ML estimates for real and hypothetical materials:

ML-r2SCAN with HSE06 band edges run on Mg2FeGaAl2O8 (Pm, monoclinic), gallium-on-magnesium antisite defect (remark: further charges may be stable) finished: (0/1+) CTL above the VBM = 3.68 eV
ML-r²SCAN run on Na in Mo at 800 K finished: Gibbs free energy of grain boundary segregation = -1.12 eV
ML-r2SCAN+rVV10 run on Ag2NiGeS4 (P1, triclinic) (remark: without LO-TO splitting) finished: highest phonon wavenumber at q = 0 (without LO–TO splitting) = 383 cm-1
ML-r²SCAN run on WFeNi2(411) slab (I4/mmm, tetragonal) finished: E_vac − EF = 4.62 eV
ML-r²SCAN run on SbAl3 (P-4m2) finished: G-modulus = 31.1 GPa
ML-r2SCAN+U run on Li2GaMoO4 (P2/c, monoclinic) finished: estimated energy gap = 3.35 eV
ML-r²SCAN run on Sr3Zr3Se4S5 (Fmmm, orthorhombic) finished: clamped-ion permittivity ε∞ computed with the r2SCAN functional = 7.51
ML-r²SCAN run on AmTl7Zn4Os4O24 (Cmcm, orthorhombic) finished: ωp = 0.91 eV
an ML model of a learned potential run on melt-quenched amorphous Ge0.07Si0.23Se0.13S0.57 finished: dens. = 2.03 g cm⁻³
ML-r²SCAN run on Nb5PdAu4 (P4/mmm), (001) surface finished: surface formation energy = 1.69 J m⁻²
ML-r2SCAN+rVV10 with HSE06 band edges run on Pnma NiSi(111) on Fd-3m Bi2Sn2O7(110) (remark: this method failed a lab check) finished: electron injection barrier = 0.80 eV
ML-r²SCAN run on Y8Sc7InO24 (P-1, triclinic) finished: static dielectric constant κ = 23.4
ML-r²SCAN run on LaAg(HfO3)2 (C2/c, monoclinic) finished: CBM effective mass = 0.73 m0
ML-r2SCAN+rVV10 run on single-layer WSi2N4 supported on Td-MoTe2 finished: rigid work of separation = 0.27 J m⁻²
ML-r2SCAN with HSE06 band edges run on Ba5V4O15 (P-3m1, trigonal), barium self-interstitial (remark: further charges may be stable) finished: (0/1+) CTL above the VBM = 3.70 eV
ML-r²SCAN run on crystalline W3Ir deposited on amorphous SiO2 (remark: a learned potential made the glass; this method failed a lab check) finished: effective work function (EWF) = 4.53 eV
ML-HSE06 with spin–orbit coupling run on In0.625Al0.375P/Zn0.4375Cd0.3125Mg0.25Se0.625Te0.375 on InP(001) (remark: this method failed a lab check) finished: CBM of Zn0.4375Cd0.3125Mg0.25Se0.625Te0.375 relative to In0.625Al0.375P = -0.20 eV
ML-r²SCAN run on Pb2GaNbO6 (R3, rhombohedral) finished: B0 = 95 GPa
ML-r2SCAN with HSE06 band edges run on Li4HfF8 (Pnma, orthorhombic), hafnium vacancy defect (remark: further charges may be stable) finished: (0/1+) CTL above the VBM = 1.99 eV
ML-r²SCAN run on crystalline HfRuC2 deposited on amorphous ZrO2, with 4.5 interfacial O atoms per nm² (remark: a learned potential made the glass) finished: unrelaxed work of adhesion = 3.81 J m⁻²
ML-r²SCAN run on Li3CuTeSe (P2_1, monoclinic) finished: clamped-ion permittivity ε∞ computed with the r2SCAN functional = 5.91
ML-HSE run on C12H8O4Pb(001) slab (C2/c, monoclinic), from the bulk band edges finished: IP = 6.12 eV
ML-HSE06 with spin–orbit coupling run on Ga0.8125In0.1875As/AlP0.9375As0.0625 heterostructure, coherently strained to (001)-oriented Si0.375Ge0.625 (remark: this method failed a lab check) finished: CBM of AlAs0.0625P0.9375 relative to In0.1875Ga0.8125As = -0.17 eV
ML-r²SCAN run on PdAl4 (P-421c) finished: estimated energy gap = 0.00 eV